Properties predicted by machine learning for known or invented materials:

According to ML-r²SCAN, a neutral Li vacancy in Li4Al3Ge3O12Br (space group P-43n) (Li-rich) has a defect formation energy of 6.00 eV.
At the ML-r2SCAN+rVV10 level, monolayer BiOBr/Nb2CS2 shows a unrelaxed work of separation of 0.25 J/m².
At the ML-HSE06 on a learned potential's paths level, vacancy-mediated C self-diffusion in Zr2CO2 (space group C2/m) (ion charge: 2, path: the easiest) shows a migration barrier of 2.45 eV.
At the ML-r2SCAN+D3 level, amorphous Ge20Sb6S74 (remark: a learned potential made the glass) shows an estimated gap without tail states of 2.28 eV.